Surrogate-model predictions

Pnma TiSi(210) on I4/mmm In(110)
functional: ML-predicted r²SCAN+rVV10
work of separation: 1.48 J/m²

P63/mcm Zr5Si3(10-10) on Pm-3m TiIr3(110)
functional: ML-predicted r²SCAN+rVV10
work of separation: 5.76 J/m²

Fd-3m LaRu2(111) on Pm-3m LaMg(100)
functional: ML-predicted r²SCAN+rVV10
work of separation: 2.58 J/m²

P4/mbm Mo3B2(201) on I4/mmm SrGa4(101)
functional: ML-predicted r²SCAN+rVV10
work of separation: 2.84 J/m²

I4/mcm Hf2Ge(112) on Pm-3m Sc3InN(111)
functional: ML-predicted r²SCAN+rVV10
work of separation: 3.06 J/m²

P63/mmc Ta2AlC(0001) on Fm-3m Ir(111)
functional: ML-predicted r²SCAN+rVV10
work of separation: 6.62 J/m²

trigonal CaMg2Sb2(0001) covered by cubic AlP(111)A
functional: ML-predicted r²SCAN+rVV10
work of separation: 1.16 J/m²

P-421c Pd4Se(001) on P63/mmc Mg(0001)
functional: ML-predicted r²SCAN+rVV10
work of separation: 3.35 J/m²

tetragonal Cu2CdGeSe4(001) covered by cubic SrS(100)
functional: ML-predicted r²SCAN+rVV10
work of separation: 0.65 J/m²

Pt(111)/Na2O(110)
functional: ML-predicted r²SCAN+rVV10
remark: this method failed a lab check: a work of adhesion's change between two substrates
work of separation: 1.3 J/m²

4H SiC(10-10) covered by orthorhombic Nb3B4(001)
functional: ML-predicted r²SCAN+rVV10
remark: this method failed a lab check: work of separation
work of separation: 4.46 J/m²

hexagonal Mg(10-10) covered by rock-salt NdTe(100)
functional: ML-predicted r²SCAN+rVV10
work of separation: 0.91 J/m²

AlB2-type YSi2(11-20) covered by cubic FeNi3(110)
functional: ML-predicted r²SCAN+rVV10
work of separation: 3.27 J/m²

perovskite Ti3AlC(110) covered by fcc Au(100)
functional: ML-predicted r²SCAN+rVV10
work of separation: 4.35 J/m²

chalcopyrite AgAlTe2(101) covered by cubic CoSi2(111)
functional: ML-predicted r²SCAN+rVV10
remark: this method failed a lab check: work of separation
work of separation: 1.12 J/m²

tetragonal CuAu(110) covered by orthorhombic YGe(010)
functional: ML-predicted r²SCAN+rVV10
work of separation: 2.47 J/m²

cubic MgSe(100) covered by trigonal MgBr2(0001)
functional: ML-predicted r²SCAN+rVV10
work of separation: 0.19 J/m²

P63/mmc Nb2GaC(10-10) on P-6m2 TaN(10-10)
functional: ML-predicted r²SCAN+rVV10
work of separation: 1.92 J/m²

tetragonal AlInAs2(100) [zincblende (110)] covered by rock-salt PaN(100)
functional: ML-predicted r²SCAN+rVV10
remark: this method failed a lab check: work of separation
work of separation: 1.53 J/m²

rhombohedral Bi2Te3(0001) covered by tetragonal GeO2(100)
functional: ML-predicted r²SCAN+rVV10
work of separation: 0.21 J/m²

Fm-3m Ca(111) on P6222 NbSi2(10-11)
functional: ML-predicted r²SCAN+rVV10
work of separation: 2.24 J/m²

In(101)/Bi2O3(−101)
functional: ML-predicted r²SCAN+rVV10
remark: this method failed a lab check: a work of adhesion's change between two substrates
work of separation: 0.63 J/m²

rhombohedral CrI3(0001) covered by orthorhombic CaSO4(001)
functional: ML-predicted r²SCAN+rVV10
work of separation: 0.21 J/m²

tetragonal ScVO4(100) covered by rhombohedral Ti8C5(0001)
functional: ML-predicted r²SCAN+rVV10
remark: this method failed a lab check: work of separation
work of separation: 3.46 J/m²